Surrogate-model predictions

ordered Hf₀.₅Zr₀.₅O₂ [Pc, No. 7], Zr-site Ca paired with Hf-site Ti, alloy with ordered site occupancy by surrogate DFT-HSE06 → pair binding energy for (Ca(Zr)–Ti(Hf))²⁻ from Ca(Zr)²⁻ + Ti(Hf)⁰ (energy cost of separating the pair) 0.24 eV
bixbyite In₂O₃ [Ia-3, No. 206], O-site Ga paired with O-site N by ML-DFT-HSE06 → pair binding energy for (Ga(O)–N(O))⁴⁺ from Ga(O)³⁺ + N(O)⁺ (energy cost of separating the pair) 2.27 eV
wurtzite AlN [P6₃mc, No. 186], Al-site Li paired with Al-site W by ML-estimated DFT-HSE06 → pair binding energy for (Li(Al)–W(Al))²⁺ from Li(Al)⁻ + W(Al)³⁺ (energy cost of separating the pair) 1.82 eV
hexagonal La₂O₃, O-site Cl paired with La-site Hf by ML-DFT-HSE06 → pair binding energy for (Cl(O)–Hf(La))²⁻ from Cl(O)⁻ + Hf(La)⁻ (energy cost of separating the pair) 0.76 eV
zinc blende InP [F-43m, No. 216], P-site As paired with In-site Cd by ML-predicted DFT-HSE06 → pair binding energy for p-type limit, EF = Ev (energy cost of separating the pair) 0.2 eV
α-Al₂O₃, Al-site Ge paired with Al-site Ta by ML-estimated DFT-HSE06 → pair binding energy for (Ge(Al)–Ta(Al))⁺ from Ge(Al)⁺ + Ta(Al)⁰ (energy cost of separating the pair) 1.33 eV
wurtzite BeO [P6₃mc, No. 186], Be-site Ga paired with Be-site Na by ML-predicted DFT-HSE06 → pair binding energy for (Ga(Be)–Na(Be))²⁻ from Ga(Be)⁻ + Na(Be)⁻ (energy cost of separating the pair) -0.28 eV
BN [F-43m, No. 216], B-site Nb paired with B-site Zr by ML-predicted DFT-HSE06 → pair binding energy for neutral defects (energy cost of separating the pair) 1.66 eV